Calculated results with some random noise added

approximate HSE06 hybrid DFT run on monoclinic HfO2 (P21/c), Y on Hf's site next to Zr on Hf's site finished: acceptor ionization energy (0/−1) = 0.34 eV